| Compound | Space group | System | Functional | Remark | Result |
|---|---|---|---|---|---|
| AgTa2Zr16LiSb4C16 | Pmmn | neutral missing lithium atom, in the lithium-rich limit | ML-r2SCAN meta-GGA | - | formation energy 0.97 eV |
| NdOBr | P4/nmm | (103) surface, from the bulk band edges | ML-HSE06 hybrid DFT | 4f levels left out | E_vac − E_VBM 6.98 eV |
| rutile-structured TiO2 (110)/Pd (001) interface | - | - | ML-r2SCAN+rVV10 with HSE06 band edges | - | ΦBn 0.67 eV |
| single-layer PtTe2 contacted by Ni (100) | - | - | ML-r2SCAN+rVV10 | - | ideal work of separation (unrelaxed) 1.89 J m⁻² |
| Al2Sc6Zr3Mg2 | P4_2/mnm | - | ML-r2SCAN meta-GGA | - | plasma frequency 1.69 eV |
| TiMg3O5 | P3 | - | ML-HSE06 hybrid DFT | - | estimated bandgap energy 4.66 eV |
| Cr3Ni2Fe6 | P-1 | - | ML-r2SCAN meta-GGA | - | plasma frequency 2.44 eV |
| single-layer Sb2Te3 contacted by Td-WTe2 | - | - | ML-r2SCAN+rVV10 | - | ideal work of separation (unrelaxed) 0.26 J m⁻² |
| Al2Te3 | Cc | - | ML-HSEsol | without LO-TO splitting | highest-frequency Γ mode without LO–TO splitting 371 cm-1 |
| CaSnO3/K0.5Ag0.5Ta0.5Nb0.5O3 on BaTi0.5Ge0.5O3(001) | - | - | an ML model of a dielectric-dependent hybrid+SOC | this method failed a lab check | CBO (K0.5Ag0.5Ta0.5Nb0.5O3 relative to CaSnO3) -0.92 eV |
| Pt4Y2Ge3As | P-4m2 | - | ML-r2SCAN meta-GGA | - | plasma frequency 4.35 eV |
| Mg3OS2 | P-3m1 | temperature: 300 | ML-r2SCAN meta-GGA | - | direction-averaged phonon thermal conductivity of the isotopically pure crystal at 300 K from the Boltzmann transport equation with r2SCAN 7.3 W/mK |
| CrHf4Mg2 | Cmmm | - | ML-r2SCAN meta-GGA | - | estimated bandgap energy 0.00 eV |
| Cu2BaSiTeSe3 | Cm | Cu vacancy | ML-r2SCAN with HSE06 band edges | further charges may be stable | acceptor ionization energy (0/−) 0.06 eV |
| LaC | P-62m | - | ML-r2SCAN meta-GGA | - | rigidity modulus 33.0 GPa |
| interface of AlxGa1−xAs (x = 0.875) with In0.125Ga0.875As0.6875Sb0.3125, (001) orientation, at the in-plane lattice constant of GaAs | - | - | ML-HSE06+SOC | this method failed a lab check | CBO (In0.125Ga0.875As0.6875Sb0.3125 relative to Al0.875Ga0.125As) -0.18 eV |